Estimates, from a fitted model

# ML-estimated work function [eV]; ML-estimated Debye temperature [K]
Co2O: 4.59, 360
La0.3Sr0.7B6: 2.53, 820
Y2O: 3.03, 370
FeAsO3: 4.98, 380
BaS6: 4.70, 200
SrBaGe: 2.45, 190
GaSiTe: 4.83, 230
Zr0.9Ti0.1C: 4.04, 720
Tl2WI6: 4.74, 94
Hf12O5: 3.96, 310
Ga4Sr4GeSe12: 4.83, 220
HfH6CNF3: 4.82, 310
Bi0.82Sb0.18: 4.35, 130
Ca1.44Y1.56Zn2O7: 4.61, 470
holmium thiophosphate: 5.17, 270
GeNiO2: 5.25, 380
Cu0.85Pd0.15 (space group Fm-3m, #225): 4.67, 330
Cd2Ca (space group Imma, #74): 3.37, 220
Ni6Cu9InGd3: 4.20, 320
TlSe2: 4.75, 140
La0.2Ca0.8B6: 2.63, 870
CuAsS2: 4.99, 300
BiLaTe: 4.44, 200
Ba0.8Sr0.2GeO3 (space group Pm-3m, #221): 4.49, 550